Machine-learning estimates for real and hypothetical materials (not simulated directly):

[ML-r2SCAN+rVV10] CoAl(110) on Ni2Si(101) (Co2Si structure) (remark: this method failed a lab check): work of separation = 3.87 J/m²
[ML-r2SCAN+rVV10] monoclinic BaSr5TaTiBi6 (C2, no. 5): bulk modulus = 33.8 GPa
[ML-r2SCAN+D3] a-AsTeSe (atomic ratio As:Te:Se = 18:47:35) (remark: a learned potential made the glass): formation energy = 0.07 eV/atom
[ML-HSE06 + SOC] InxAl1−xP (x = 0.625)/AlxGa1−xAs (x = 0.6875) interface, pseudomorphic on GaAs(001) (remark: this method failed a lab check): hole barrier from the first layer into the second = -0.25 eV
[ML-r2SCAN+rVV10 with HSE06 band edges] P42/mnm TaO2(110) on P21/m In6S7(101) (remark: this method failed a lab check): electron barrier = 0.03 eV
[ML-r2SCAN+rVV10] I-42d ZnSnP2(001) covered by F-43m InP(110) (remark: this method failed a lab check): work of separation = 1.16 J/m²
[ML-r2SCAN+rVV10] Au(110)–1L-ZrS2 interface: unrelaxed work of separation = 0.82 J/m²
[ML-r2SCAN] amorphous Si75Mg17B8 oxide (remark: a learned potential made the glass): static dielectric constant = 4.65
[ML-r2SCAN+rVV10] monoclinic YTe2Sb2 (P21/m, no. 11): energy of formation = -0.74 eV/atom
[ML-r2SCAN] amorphous Sb41Ge3S35Se21 (remark: a learned potential made the glass): static dielectric constant = 22.9
[ML-r2SCAN with HSE06 band edges] monoclinic BaAl2Ge3O10 (C2/m, no. 12), V_{O}, Δμ at the growth limit of lowest defect ΔHf (remark: further charges may be stable): formation energy with Fermi level in mid gap = 1.07 eV
[ML-r2SCAN+rVV10 with HSE06 band edges] Fddd TiGe2(001)/C2/c LuNbO4(010) Schottky contact (remark: this method failed a lab check): electron barrier = 0.64 eV
[ML-HSE06 + SOC] Al0.875Ga0.125As0.0625Sb0.9375/In0.3125Al0.6875As on In0.125Ga0.875As(001) (remark: this method failed a lab check): electron barrier from the first layer into the second = 0.19 eV
[ML-r2SCAN] V2Mo3O14 (P21/m) (remark: without LO-TO splitting): top optical phonon = 1073 cm-1
[ML-RPBE] (10-12) hexagonal ScCuGe surface (P63mc, no. 186): adsorption energy of H by RPBE = -0.79 eV
[ML-r2SCAN+rVV10] monoclinic HgRuCl6 (C2/m, no. 12): energy of formation = -0.76 eV/atom
[ML-r2SCAN] hexagonal ordered W0.25Mo0.75Te2 (P63/mmc, no. 194), neutral V_{Mo}, molybdenum chemical potential at its upper limit: defect formation energy = 3.77 eV
[ML-r2SCAN+rVV10] a-Ca24.2Al20.6O55.2 (remark: a learned potential made the glass): formation energy = -3.25 eV/atom
[ML-r2SCAN+rVV10 with HSE06 band edges] Sb(0001)–LaScO3(001) interface: electron barrier = 3.31 eV
[ML-r2SCAN] (221) orthorhombic ZrCuSi surface (Cmcm, no. 63): surface energy = 1.85 J/m2
[ML-r2SCAN] orthorhombic CdIn3PbN5 (C2221, no. 20): energy of formation = 0.10 eV/atom
[ML-r2SCAN] YCd3 on an a-HfSiO4 substrate (remark: a learned potential made the glass; this method failed a lab check): effective work function = 3.77 eV
[an ML model of the study of adsorption in HSE06+D4 (starting from r2SCAN's structures)] (112) tetragonal Ag2NbSi surface (I4/mmm, no. 139): adsorption energy of S by HSE06+D4 = -2.26 eV
[ML-r2SCAN] Sr3O2(SO4) (P21/m): mean lattice thermal conductivity with one isotope of each element at 300 K by the Boltzmann equation in r2SCAN = 1.34 W/(m K)